Surrogate-model predictions

Crystal & Functional & Remark & Work of separation [J/m²] \\
\hline
Rb$_2$PtS$_2$ (001) on YNbO$_4$ (010) & ML-r2SCAN+rVV10 & - & 0.41 \\
TaB (111) on PtSi (011) & ML-r2SCAN+rVV10 & - & 3.41 \\
LaRh$_2$ (111) on LaRu$_2$ (111) & ML-r2SCAN+rVV10 & - & 3.34 \\
NiMnSb (100) on GaAs (100) & ML-r2SCAN+rVV10 & this method failed a lab check: work of separation & 2.57 \\
Re (0001)/BaO-terminated BaSnO$_3$ (001) (cubic perovskite structure) stack & ML-r2SCAN+rVV10 & this method failed a lab check: a work of adhesion's change between two substrates & 0.93 \\
Mo$_3$Ge (111) on SrGa$_2$Te$_4$ (010) & ML-r2SCAN+rVV10 & this method failed a lab check: work of separation & 1.37 \\
P4/mbm Ta3B2(100) on P43212 ZnP2(001) & ML-r2SCAN+rVV10 & this method failed a lab check: work of separation & 2.46 \\
R-3m Sr3V2O8(0001) on Cm ScAl3N4(010) [wurtzite (11-20)] & ML-r2SCAN+rVV10 & - & 1.25 \\
P4/nmm PaAs2(001) on P63/mmc Zr2InN(0001) & ML-r2SCAN+rVV10 & - & 3.19 \\
Zr$_3$Al$_3$C$_5$ (0001) on PdHg (101) & ML-r2SCAN+rVV10 & - & 2.7 \\
Fm-3m Ni(110) on I4/mmm Mn3Ga(001) & ML-r2SCAN+rVV10 & - & 4.14 \\
Sb$_2$Te (0001) on PbSe (100) & ML-r2SCAN+rVV10 & this method failed a lab check: work of separation & 0.32 \\